Estimated by a model fitted to DFT

SiC (P63mc), vanadium migration by the interstitial mechanism, 4H, charge 0 by ML-estimated DFT (r2SCAN) => migration barrier 2.81 eV
HfO2, interstitial C atom with charge +2, polar orthorhombic by surrogate r2SCAN => migration barrier 1.05 eV
ZrO2 (P21/c), Ti in interstitial configuration in the 0 charge state, monoclinic by ML-predicted r2SCAN => energy barrier for diffusion (excluding formation) 2.51 eV